Surrogate-model predictions

Q: What does ML-estimated r²SCAN+rVV10 give for orthorhombic La₂TiO₅(001) with an orthorhombic HfGeTe₄(010) overlayer?
A: The work of separation is 0.64 J/m².

Task: estimate the ML-estimated r²SCAN+rVV10 result for SnSe(100) [Pnma] with a cubic PtSn₂(111) overlayer (remark: this method failed a lab check: work of separation).
Answer: work of separation 0.56 J/m²

Task: estimate the ML-estimated r²SCAN+rVV10 result for trigonal CaZn₂P₂(0001) with a tetragonal AgInS₂(101) overlayer.
Answer: work of separation 0.68 J/m²

Task: estimate the ML-estimated r²SCAN+rVV10 result for hexagonal TaSi₂(101̄0) with a hexagonal PtSn(101̄1) overlayer.
Answer: work of separation 3.36 J/m²

Q: What does ML-estimated r²SCAN+rVV10 give for Fm-3m LaSe(100) on P63/mmc Zr(10-11)?
A: The work of separation is 1.76 J/m².

Q: What does ML-estimated r²SCAN+rVV10 give for monoclinic TaON(100) with an orthorhombic Pd₇Se₄(100) overlayer (remark: this method failed a lab check: work of separation)?
A: The work of separation is 1.07 J/m².

Task: estimate the ML-estimated r²SCAN+rVV10 result for Im-3m Fe(111) on Fm-3m MgO(100) (remark: this method failed a lab check: work of separation).
Answer: work of separation 0.92 J/m²

Q: What does ML-estimated r²SCAN+rVV10 give for rhombohedral BaTiF₆(101̄0) with a cubic BN(110) overlayer?
A: The work of separation is 0.41 J/m².

Task: estimate the ML-estimated r²SCAN+rVV10 result for V(110) on HfSi(210) (FeB structure) (remark: this method has passed no lab check, and failed one on pairs that react).
Answer: work of separation 4.26 J/m²

Q: What does ML-estimated r²SCAN+rVV10 give for tetragonal CaCrO₄(110) with a cubic NbN(100) overlayer (remark: this method failed a lab check: work of separation)?
A: The work of separation is 1.36 J/m².

Task: estimate the ML-estimated r²SCAN+rVV10 result for cubic CaS(100) with an orthorhombic VB(010) overlayer (remark: this method failed a lab check: work of separation).
Answer: work of separation 1.18 J/m²

Task: estimate the ML-estimated r²SCAN+rVV10 result for R-3m NiBr2(0001) on P3121 AlPO4(0001).
Answer: work of separation 0.25 J/m²

Q: What does ML-estimated r²SCAN+rVV10 give for P-3m1 Ag2F(01-11) on F-43m CuI(100) (remark: this method failed a lab check: work of separation)?
A: The work of separation is 0.56 J/m².

Task: estimate the ML-estimated r²SCAN+rVV10 result for cubic GaAs(110) with a cubic YNi₂(110) overlayer (remark: this method failed a lab check: work of separation).
Answer: work of separation 2.31 J/m²

Task: estimate the ML-estimated r²SCAN+rVV10 result for cubic ZrIr₃(111) with a tetragonal CoPt(001) overlayer.
Answer: work of separation 4.67 J/m²

Task: estimate the ML-estimated r²SCAN+rVV10 result for Fm-3m NdS(100) on Pnnm OsAs2(101) (remark: this method failed a lab check: work of separation).
Answer: work of separation 1.86 J/m²